ML-DFT (r2SCAN) gives a dilute Ir solute in La [P63/mmc] a heat of solution with respect to the pure elemental solute of -0.82 eV.